ML estimates for possibly hypothetical materials:

Compound  Symmetry  Case  Functional  Result
CoK5O2Te  No. 123  -  ML-r2SCAN  clamped-ion permittivity ε∞ computed with the r2SCAN functional 3.55
PbCr2F12  P-1  (001) surface, from the bulk band edges  ML-r2SCAN+rVV10  VBM depth below vacuum 9.37 eV